Estimates for ideal, clean interfaces

Crystal & Method & Remark & Result \\
\hline
Mo2N(001) [I41/amd] on a Ni3Se2(01-12) [R32] substrate & ML-estimated r2SCAN+rVV10 & - & work of separation per unit area 2.05 J/m^2 \\
HfMo2(110) [Fd-3m] on a Mo3B2(110) [P4/mbm] substrate & ML-estimated r2SCAN+rVV10 & - & work of separation per unit area 5.84 J/m^2 \\
Mo2N(100) [I41/amd] on a Hf3Al3C5(0001) [P63/mmc] substrate & ML-estimated r2SCAN+rVV10 & - & work of separation per unit area 3.11 J/m^2 \\
AlP(110) [F-43m] on a SrMoO4(112) [I41/a] substrate & ML-estimated r2SCAN+rVV10 & - & work of separation per unit area 0.73 J/m^2 \\
V3Si(110) [Pm-3n] on an Au(110) [Fm-3m] substrate & ML-estimated r2SCAN+rVV10 & - & work of separation per unit area 4.21 J/m^2 \\
V2C(110) [Pbcn] on a LiPd(10-11) [P-6m2] substrate & ML-estimated r2SCAN+rVV10 & - & work of separation per unit area 3.18 J/m^2 \\
I41md NbAs(001) on Fd-3m LiGa(100) & ML-estimated r2SCAN+rVV10 & - & work of separation per unit area 2.81 J/m^2 \\
Sr-terminated cubic perovskite-type SrVO3(001) with a Pt(111) overlayer & ML-estimated r2SCAN+rVV10 & this method has passed no lab check, and failed one on pairs that react & interface separation energy 1.62 J/m^2 \\
VB2(10-11) [P6/mmm] on an Al2O3(0001) [R-3c] substrate & ML-estimated r2SCAN+rVV10 & this method failed a lab check: work of separation & work of separation per unit area 1.04 J/m^2 \\
BaZnO2(01-12) [P3121] on a Ba2PbO4(001) [I4/mmm] substrate & ML-estimated r2SCAN+rVV10 & - & work of separation per unit area 1 J/m^2 \\
Pm-3n Cr3Si(111) on Fm-3m BaS(100) & ML-estimated r2SCAN+rVV10 & this method failed a lab check: work of separation & work of separation per unit area 1.37 J/m^2 \\
Fd-3m MgAl2O4(100) on Pnnm FeP2(101) & ML-estimated r2SCAN+rVV10 & - & work of separation per unit area 1.74 J/m^2 \\
Ti5Si3(10-10) [P63/mcm] on a PdAs2(110) [Pa-3] substrate & ML-estimated r2SCAN+rVV10 & - & work of separation per unit area 3.26 J/m^2 \\
Cmcm YGe3(010) on Fm-3m PtIn2(111) & ML-estimated r2SCAN+rVV10 & - & work of separation per unit area 2.12 J/m^2 \\
B-terminated aluminium diboride-type VB2(0001) with a W(110) overlayer & ML-estimated r2SCAN+rVV10 & this method has passed no lab check, and failed one on pairs that react & interface separation energy 5.56 J/m^2 \\
Fm-3m TbAs(100) on P63/mcm Y5Ge3(10-10) & ML-estimated r2SCAN+rVV10 & - & work of separation per unit area 1.84 J/m^2 \\